Task: estimate the ML-DFT (r2SCAN) result for the Hf7Ta2V3MoPt27 (112) surface [Immm, no. 71].
Answer: workfunction 4.75 eV

Task: estimate the ML-r²SCAN+rVV10 with HSE06 band edges result for Co_Mg in AgMg2InSe4 [Cm, no. 8] (remark: further charges may be stable).
Answer: trap level E_t − E_v (0/−1) 1.31 eV